AlZn(3 1 -2) surface in C2/m, monoclinic by ML-r2SCAN → WF 4.19 eV